formula	symmetry	case	method	remark	result
BaI$_{2}$O$_{6}$	Fdd2, orthorhombic	-	ML-r2SCAN	-	static permittivity 9.0
amorphous SiO$_{2}$–HfO$_{2}$ dielectric stack whose C–Lu–O interlayer contains 10.9×10¹⁴ cations per square centimetre (50% C and 50% Lu)	-	-	ML-r2SCAN	a learned potential made the glass; this method failed a lab check; the HfO2 is largely crystalline	threshold shift -0.326 V
La$_{0.5}$Bi$_{0.5}$Sc$_{0.5}$Y$_{0.5}$O$_{3}$/barium zirconate interface, (001) orientation, at the in-plane lattice constant of KTaO$_{3}$	-	-	an ML model of a dielectric-dependent hybrid + SOC	this method failed a lab check	hole barrier from the first layer into the second 1.26 eV
La8RhZn2	C2/m	-	ML-r2SCAN	-	plasma frequency 2.30 eV
zinc-blende GeSn	-	Al at the Sn position, under the most favorable growth conditions for the defect	ML-r²SCAN with HSE06 band edges	further charges may be stable	formation energy with Fermi level in mid gap 0.14 eV
Ca3IrGa3	Imm2	-	ML-r2SCAN	-	bulk modulus 49.7 GPa
TaSb on amorphous Al2O3	-	-	ML-r2SCAN	a learned potential made the glass; this method failed a lab check	effective work function 4.65 eV
Mg$_{3}$HgSe$_{4}$	Pmma, orthorhombic	-	ML-HSE06	-	estimated band gap 2.04 eV
Al$_{4}$Ge$_{3}$SnSe$_{4}$	P$\bar{3}$m1, trigonal	-	ML-r²SCAN+D4	-	shear modulus 19.7 GPa
TlErO2	R-3m	-	ML-r²SCAN and r²SCAN+rVV10	-	electronic permittivity 5.97
RhMo–amorphous silica interface	-	-	ML-r2SCAN	a learned potential made the glass	unrelaxed work of separation 1.10 J/m²
SiTe3	Pnma	-	ML-r²SCAN+rVV10	-	estimated band gap 0.09 eV